Surrogate-model predictions

Calculations on Sc on Ge's site next to vanadium (V, which isn't a vacancy) on Ge's site in zinc-blende SiGe (space group F-43m) (an ordered alloy) with ML-estimated HSE06 yield a complex binding energy (Sc_Ge[-] + vanadium_Ge[+] → (Sc_Ge–vanadium_Ge)[0], isolated defects minus complex) of 0.41 eV.
Calculations on Sn on In's site next to interstitial Cl in CuAu-I ordered InGaAs2 (space group P-4m2) (an ordered alloy) with ML-HSE06 yield a complex binding energy (n-type limit, EF = Ec, isolated defects minus complex) of 0.45 eV.
Calculations on the (F_i + P_In) complex in cubic In2O3 with estimated HSE06 yield a complex binding energy (Fermi level at the host's own trapped hole's level, isolated defects minus complex) of 0.1 eV.
With ML-estimated HSE06, we obtain for the (Si_Zn + Mg_Zn) complex in zinc-blende ZnS a complex binding energy (Mg_Zn[0] + Si_Zn[0] → (Mg_Zn–Si_Zn)[0], isolated defects minus complex) of 0.21 eV.
With ML-estimated HSE06, we obtain for the (V_C + Ni_Si) complex in 4H-SiC a complex binding energy (Ni_Si[0] + V_C[2+] → (Ni_Si–V_C)[2+], isolated defects minus complex) of 1.63 eV.
With surrogate HSE06, we obtain for the (Ni_i + Ni_Al) complex in alpha-Al2O3 (space group No. 167) a complex binding energy (n-type limit, EF = Ec, isolated defects minus complex) of 1.05 eV.
With ML-HSE06, we obtain for Cl on Ge's site next to Te on Ge's site in diamond-cubic Ge (space group Fd-3m) a complex binding energy (Cl_Ge[-] + Te_Ge[2+] → (Cl_Ge–Te_Ge)[+], isolated defects minus complex) of 1.94 eV.
With ML-HSE06, we obtain for the (Sr_Hf + As_O) complex in monoclinic HfO2 (space group No. 14) a complex binding energy (As_O[5+] + Sr_Hf[0] → (As_O–Sr_Hf)[5+], isolated defects minus complex) of 3.28 eV.
With ML-estimated HSE06, we obtain for the (V_Zr + Mg_Zr) complex in monoclinic ordered Hf0.5Zr0.5O2 (space group No. 7) (ordered alloy) a complex binding energy (Mg_Zr[2-] + V_Zr[4-] → (Mg_Zr–V_Zr)[6-], isolated defects minus complex) of -0.88 eV.
With surrogate HSE06, we obtain for the (N_Te + Be_Zn) complex in cubic ZnTe (space group No. 216) a complex binding energy (p-type limit, EF = Ev, isolated defects minus complex) of -0.06 eV.
Calculations on the (V_Si + Na_Si) complex in beta-Si3N4 (space group No. 176) with ML-estimated HSE06 yield a complex binding energy (n-type limit, EF = Ec, isolated defects minus complex) of -2.83 eV.
Calculations on the (Zn_i + Al_Zn) complex in wurtzite ZnO with estimated HSE06 yield a complex binding energy (neutral pair from neutral constituents, isolated defects minus complex) of -0.68 eV.
With ML-HSE06, we obtain for In on Zr's site next to Sr on Zr's site in monoclinic ZrO2 (space group P21/c) a complex binding energy (In_Zr[-] + Sr_Zr[2-] → (In_Zr–Sr_Zr)[3-], isolated defects minus complex) of -0.23 eV.
With ML-estimated HSE06, we obtain for the (Na_i + Mn_i) complex in diamond (C) a complex binding energy (Mn_i[-] + Na_i[+] → (Mn_i–Na_i)[0], isolated defects minus complex) of 2.26 eV.
With estimated HSE06, we obtain for Au on Si's site next to Zn on Si's site in diamond cubic Si (space group Fd-3m) a complex binding energy (Au_Si[0] + Zn_Si[0] → (Au_Si–Zn_Si)[0], isolated defects minus complex) of 1.68 eV.
Calculations on the (P_Se + Li_W) complex in 2H-WSe2 with ML-estimated HSE06 yield a complex binding energy (Li_W[0] + P_Se[-] → (Li_W–P_Se)[-], isolated defects minus complex) of 0.62 eV.